# Machine-learning estimates for materials that may not exist

When hexagonal ScZn3Bi2Sb3Te3 (P63/mmc) (temperature: 300) is calculated with ML-r²SCAN+rVV10, the average LTC at room temperature excluding isotope scattering, from r2SCAN Boltzmann transport calculations is 2.89 W m⁻¹ K⁻¹.
We ran ML-r²SCAN+U on tetragonal TiTcO4 (titanium technetium oxide) (I-4m2) (at T = 300 K) and found that its κ_lat without phonon-isotope scattering is 14.3 W m⁻¹ K⁻¹.
We ran ML-r²SCAN+rVV10 on monoclinic Sr6SeS5 (C2/m) and found that its average LTC at room temperature excluding isotope scattering, from r2SCAN Boltzmann transport calculations is 8.5 W m⁻¹ K⁻¹.
When ZrMo2O8 (P213) (at 300 K) is calculated with ML-r²SCAN, the κ_lat without phonon-isotope scattering is 1.15 W m⁻¹ K⁻¹.
When cubic Na8GeP4 (Fd-3m) is calculated with ML-r²SCAN, the average LTC at room temperature excluding isotope scattering, from r2SCAN Boltzmann transport calculations is 1.57 W m⁻¹ K⁻¹.
We ran ML-r²SCAN+rVV10 on monoclinic YGeNbO6 (P21/c) and found that its average LTC at room temperature excluding isotope scattering, from r2SCAN Boltzmann transport calculations is 4.5 W m⁻¹ K⁻¹.
We ran ML-r²SCAN on monoclinic NaLiThN2 (sodium lithium thorium nitride) (C2) and found that its average LTC at room temperature excluding isotope scattering, from r2SCAN Boltzmann transport calculations is 5.1 W m⁻¹ K⁻¹.
We ran ML-r²SCAN on Cs6Na3YSc2F18 (Pm) (at 300 K) and found that its κ_lat without phonon-isotope scattering is 0.69 W m⁻¹ K⁻¹.
When rhombohedral ZrTaN3 (zirconium tantalum nitride) (R-3) (at T = 300 K) is calculated with ML-r²SCAN, the κ_lat without phonon-isotope scattering is 11.3 W m⁻¹ K⁻¹.
We ran ML-r²SCAN on orthorhombic CaWO4 (calcium tungsten oxide) (Cmmm) (at T = 300 K) and found that its κ_lat without phonon-isotope scattering is 9.4 W m⁻¹ K⁻¹.
When monoclinic CaAc2PtO6 (calcium actinium platinum oxide) (P21/c) (at T = 300 K) is calculated with ML-r²SCAN+U, the κ_lat without phonon-isotope scattering is 3.04 W m⁻¹ K⁻¹.
When CdIn16Ge7Te32 (I-4) is calculated with ML-r²SCAN+rVV10, the average LTC at room temperature excluding isotope scattering, from r2SCAN Boltzmann transport calculations is 0.69 W m⁻¹ K⁻¹.